Machine-learning estimates, not calculations

estimated r2SCAN+rVV10 run on Ti2AlN(0001) (P63/mmc) on a Mg3P2O8(011) (P21/c) substrate (remark: this method failed a lab check: work of separation) finished: work of separation = 1.1 J/m²
estimated r2SCAN+rVV10 run on TaSi2(0001) (P6422) on a CuI(110) (F-43m) substrate (remark: this method failed a lab check: work of separation) finished: work of separation = 1.3 J/m²
estimated r2SCAN+rVV10 run on Hf(0001) in contact with WO2(100) (remark: this method has passed no lab check, and failed one on pairs that react) finished: work of separation = 3.4 J/m²
estimated r2SCAN+rVV10 run on Pm-3m PdCu3(100) on Pnma SrSnO3(010) (remark: this method failed a lab check: work of separation) finished: work of separation = 1.9 J/m²
estimated r2SCAN+rVV10 run on R-3 ScCl3(0001) on P-3m1 HfS2(0001) finished: work of separation = 0.2 J/m²
estimated r2SCAN+rVV10 run on KI(110) (Fm-3m) on a KPrS2(10-14) (R-3m) substrate finished: work of separation = 0.3 J/m²
estimated r2SCAN+rVV10 run on Pd4Se(001) (P-421c) on a Bi2Ru2O7(100) (Fd-3m) substrate finished: work of separation = 2.1 J/m²
estimated r2SCAN+rVV10 run on CuS(0001) (P63/mmc) on a SnO2(110) (P42/mnm) substrate (remark: this method failed a lab check: work of separation) finished: work of separation = 1 J/m²
estimated r2SCAN+rVV10 run on PtSn(10-11) (P63/mmc) on a Ga(100) (Cmce) substrate finished: work of separation = 2.5 J/m²
estimated r2SCAN+rVV10 run on R-3m RbPrSe2(0001) on P-3m1 Tm2O2S(0001) finished: work of separation = 0.3 J/m²
estimated r2SCAN+rVV10 run on SrSn(010) (Cmcm) on a BN(110) (F-43m) substrate (remark: this method failed a lab check: work of separation) finished: work of separation = 0.9 J/m²
estimated r2SCAN+rVV10 run on B(01-12) (R-3m) on a C(100) (Fd-3m) substrate finished: work of separation = 5.4 J/m²